Neural-network predictions for known or invented materials (not simulated directly):

[ML-DFT-r2SCAN] V2PtMg2 [R-3m], (0001) surface: E_vac − E_F = 3.57 eV
[ML-r²SCAN+rVV10] Os10H15AgN3O4 [P-1]: estimated band gap = 0.00 eV
[ML-DFT-r2SCAN] Nb2SnY [P6_3/mmc], Nb and Sn on each other's sites, charge: 0: total energy change on exchanging the positions of two nearby atoms = 1.70 eV
[ML-r²SCAN+U] La2Ta2Ti11Co2O26 [P1]: hole effective mass = 17.1 m₀
[ML-r²SCAN+rVV10 with HSE06 band edges] R-3c TeO3(01-12) on P43212 Y2Ge2O7(001): valence-band offset (TeO3 minus Y2Ge2O7) = -0.92 eV
[ML-DFT-r2SCAN] Ca2MgTl3F15 [C2/m]: directionally averaged lattice thermal conductivity κ_l at 300 K for a monoisotopic composition (Peierls–Boltzmann equation, r2SCAN) = 1.40 W/(m·K)
[ML-DFT-HSE06] Mg2PaN3 [C2/m], interstitial nitrogen (remark: further charges may be stable): transition level ε(+1/0) measured from the VBM = 0.95 eV
[ML-r²SCAN+U] Sr4CuO5 [P4_2/mmc]: formation energy = -2.60 eV atom⁻¹